Surrogate-model predictions

formula & theory & remark & work of separation per unit area [J m-2] \\
\hline
ZnSnO$_3$(11$\bar{2}$0) (R3c)/LaTaO$_4$(001) (P2$_1$/c) interface & ML-estimated r2SCAN+rVV10 & - & 1.74 \\
YPt$_2$(100) (Fd$\bar{3}$m)/RbGeI$_3$(100) (Pm$\bar{3}$m) interface & ML-estimated r2SCAN+rVV10 & this method failed a lab check: work of separation & 1.68 \\